Surrogate-model predictions

| Formula | Space group | System | Functional | Remark | Result |
|---|---|---|---|---|---|
| HfSiO4 | I41/amd | Mo substituting for Hf and Al substituting for Si on neighbouring sites | estimated HSE06 | shallow levels aren't counted | -3/-4 thermodynamic level (from VBM) 7.11 eV |
| CaF2 | Fm-3m | vacant Ca site next to a single Co interstitial | ML-estimated HSE06 | shallow levels aren't counted | depth of the +1/0 level below the CBM 7.3 eV |